ML-DFT-r2SCAN predicts that CsAsF4 (P21) has an effective hole mass for density of states calculations of 12.0 mₑ.
ML-DFT-r2SCAN predicts that Rh3KRb2F12 (No. 166) has an effective hole mass for density of states calculations of 13.3 mₑ.
ML-r²SCAN+U predicts that Mg2MoVO6 (R3) has an effective hole mass for density of states calculations of 8.5 mₑ.
ML-r²SCAN+rVV10 predicts that Rb3SrIn3Se7 (C2/m) has an effective hole mass for density of states calculations of 3.21 mₑ.
ML-DFT-r2SCAN predicts that Al2Dy2CaO7 (No. 139) has an effective hole mass for density of states calculations of 3.27 mₑ.
ML-DFT-r2SCAN predicts that K2W3O12Te (No. 159) has an effective hole mass for density of states calculations of 10.4 mₑ.
ML-DFT-r2SCAN gives Pd2MgO5 (No. 15) an effective hole mass for density of states calculations of 4.9 mₑ.
ML-DFT-r2SCAN gives LuSc4P6O24 (No. 2) an effective hole mass for density of states calculations of 6.9 mₑ.
ML-r²SCAN+rVV10 gives C16H12ClPO3 (No. 2) an effective hole mass for density of states calculations of 9.7 mₑ.
ML-r²SCAN+rVV10 predicts that Sn2Ag2BaSe6 (No. 2) has an effective hole mass for density of states calculations of 1.27 mₑ.
ML-r²SCAN+rVV10 gives KAg2GdBr6 (R3) an effective hole mass for density of states calculations of 3.04 mₑ.
ML-DFT-r2SCAN gives AgLuCaO3 (No. 12) an effective hole mass for density of states calculations of 3.20 mₑ.